Machine-learning estimates, not calculations

| Compound | Theory | Remark | Interfacial work of separation [J/m^2] |
|---|---|---|---|
| P4/mbm Ta3B2(110) on I4/m Nb21S8(100) | ML-r2SCAN+rVV10 | - | 4.4 |
| TiW(111) [bcc (111)] on Pd$_{7}$Se$_{2}$(001) | ML-r2SCAN+rVV10 | - | 5.1 |
| Tl(10-10) on Ta$_{2}$O$_{5}$(100) | ML-r2SCAN+rVV10 | this method failed a lab check: work of separation | 0.5 |
| Ti$_{5}$Si$_{3}$(10-10) on Cs(110) | ML-r2SCAN+rVV10 | - | 1 |